According to ML-r2SCAN, orthorhombic lanthanum vanadium oxide La<sub>2</sub>VO<sub>4</sub>(111) in Pbam has a surface energy γ of 0.94 J/m².
According to ML-r2SCAN, Zr(TeO3)2 in P21/c has a total (electronic + ionic) dielectric constant of 16.2.
According to ML-r2SCAN+rVV10, triclinic ZnGeTeSe in P-1 has a hole effective mass of 0.52 m_0.
At the ML-r2SCAN+rVV10 level, Fm-3m PbS(111) on P212121 Ag2SiO3(001) (remark: this method failed a lab check) shows a separation work of 1.16 J/m².
According to ML-HSE06, monoclinic MgCoP<sub>2</sub>O<sub>7</sub> in C2 has a high-frequency dielectric constant of 2.86.
According to ML-r2SCAN+rVV10, an I4<sub>1</sub>/amd ZrSiO<sub>4</sub>(110)/Fm-3m GeTe(100) stack (remark: this method failed a lab check) has a separation work of 0.35 J/m².
According to ML-r2SCAN, Li8Al7H2W14N29 in Pnnm has a total (electronic + ionic) dielectric constant of 18.1.
At the ML-r2SCAN level, tetragonal La-Sc-Ni-Bi compound LaScNi<sub>2</sub>Bi<sub>2</sub> in P-4m2 shows a total (electronic + ionic) dielectric constant of 25.6.
According to ML-r2SCAN+rVV10 with HSE06 band edges, F-43m BeTe(111)B on F-43m ScNiBi(110) has a valence-band offset (film minus the substrate) of -1.15 eV.
According to ML-r2SCAN, the (0001) surface of FeCu3S5 in P-6m2 has a vacuum work function of 5.18 eV.
At the ML-r2SCAN+rVV10 level, the (11-20) surface of KThAsSe in R3m shows a valence band maximum below the vacuum level of 4.06 eV.
At the ML-r2SCAN+rVV10 with HSE06 band edges level, a F-43m SiC(111)B/Cmcm BaZnOS(110) heterostructure shows a valence-band offset (film minus the substrate) of 0.35 eV.